Surrogate-model predictions

anatase TiO2 in I41/amd, P interstitial migration, q = -1 by ML-predicted DFT-r2SCAN => migration barrier 1.39 eV
gallium arsenide (GaAs), complex of Sr replacing Ga and Cu replacing Ga by ML-estimated DFT-HSE06 => binding energy (positive if they attract) (between neutral defects) 0.55 eV
wurtzite BeO in P63mc, complex of Cu replacing Be and Cd replacing Be by ML-estimated DFT-HSE06 => binding energy (positive if they attract) (between neutral defects) 0.22 eV
indium phosphide (InP), complex of a Na interstitial and O replacing P by surrogate DFT-HSE06 (remark: shallow levels aren't counted) => transition level above valence band (+1/0) 1.02 eV
alpha-quartz SiO2 in P3221, complex of Zn replacing Si and F replacing O by ML-DFT-HSE06 (remark: shallow levels aren't counted) => transition level above valence band (+1/0) 0.62 eV
tetragonal TiSrO3 in I4/mcm, complex of a Fe interstitial and Sc replacing Sr by surrogate DFT-HSE06 => binding energy (positive if they attract) (Sc_Sr(+1) + Fe_i(+3) → Sc_Sr–Fe_i(+4)) 0.29 eV
MgO in Fm-3m, vacancy of O next to a vacancy of O by estimated DFT-HSE06 => binding energy (positive if they attract) (between neutral defects) 0.1 eV
Al2O3 in R-3c, Ta migration by the interstitial mechanism, corundum, charge +1 by ML-predicted DFT-HSE06 => migration barrier 2.94 eV